Estimates from a network trained on simulations for materials that may not exist:

Task: estimate the ML model of the study of a defect (r2SCAN, against HSE06's band edges) result for an Ag interstitial in OsS2 [No. 58] (remark: further charges may be stable).
Answer: defect formation energy at mid-gap under the most favorable growth conditions 4.2 eV

Task: estimate the ML-r2SCAN with HSE06 band edges result for Cs vacancy in CsTaO3 [R3c] (in the growth that favours it most) (remark: further charges may be stable).
Answer: formation energy with the Fermi level at midgap 0.4 eV

Q: What does an ML model of the study of a defect (r2SCAN, against HSE06's band edges) give for a Co interstitial in Al7BN8 [No. 8] (remark: further charges may be stable)?
A: The defect formation energy at mid-gap under the most favorable growth conditions is 3.3 eV.

Q: What does an ML model of the study of a defect (r2SCAN, against HSE06's band edges) give for interstitial Ag in BiTaO4 [P-1] (remark: further charges may be stable)?
A: The defect formation energy at mid-gap under the most favorable growth conditions is 2.6 eV.